* monoclinic La7Tc3Ni21B14C (space group #10): ML-DFT-r2SCAN solar energy absorption of an opaque layer 44 %